At the ML model of a dielectric-dependent hybrid + spin-orbit coupling level, PbTi0.25Hf0.75O3/Pb0.5Sr0.5SnO3 (substrate: SrTiO3(001)) (remark: this method failed a lab check) shows a hole barrier from the first layer into the second of 0.37 eV. According to an ML model of a dielectric-dependent hybrid + spin-orbit coupling, β-Al0.75In0.5Ga0.75O3/β-Ga0.75Al1.25O3 (substrate: β-Al0.5Ga1.5O3(001)) (remark: this method failed a lab check) has a hole barrier from the first layer into the second of 0.41 eV. At the ML model of a dielectric-dependent hybrid + spin-orbit coupling level, La0.5Bi0.5Al0.25Sc0.75O3/BaSn0.5Hf0.5O3 (substrate: LSAT(001)) (remark: this method failed a lab check) shows a hole barrier from the first layer into the second of 1.47 eV. According to an ML model of a dielectric-dependent hybrid + spin-orbit coupling, β-Al1.5In0.25Ga0.25O3/β-Al0.5In0.25Ga1.25O3 (substrate: β-Ga2O3(010)) (remark: this method failed a lab check) has a hole barrier from the first layer into the second of -0.29 eV. According to an ML model of a dielectric-dependent hybrid + spin-orbit coupling, LaSc0.25Al0.75O3/SrSnO3 (substrate: KTa0.5Nb0.5O3(001)) (remark: this method failed a lab check) has a hole barrier from the first layer into the second of 0.73 eV. According to an ML model of a dielectric-dependent hybrid + spin-orbit coupling, Ag0.5K0.5NbO3/Pb0.5Ba0.5TiO3 (substrate: BaTiO3(001)) (remark: this method failed a lab check) has a hole barrier from the first layer into the second of -0.49 eV. According to an ML model of a dielectric-dependent hybrid + spin-orbit coupling, Sr0.5Pb0.5Zr0.75Ti0.25O3/KNb0.25Ta0.75O3 (substrate: CaSnO3(001)) (remark: this method failed a lab check) has a hole barrier from the first layer into the second of 1.16 eV. According to an ML model of a dielectric-dependent hybrid + spin-orbit coupling, β-Al0.5In0.25Ga1.25O3/β-Ga0.5Al1.5O3 (substrate: β-Ga2O3(−201)) (remark: this method failed a lab check) has a hole barrier from the first layer into the second of 0.52 eV.